Calculated results with some random noise added

| crystal | space group | case | method | result |
|---|---|---|---|---|
| h-BN | P63/mmc | C_N-C_N pair | approximate HSE06 | transition level above valence band (+1/0) 0.16 eV |
| bulk 2H-WSe2 | - | interstitially diffusing Be in the +2 charge state | approximate r2SCAN | activation energy for migration (within the (0 0 1) plane) 0.69 eV |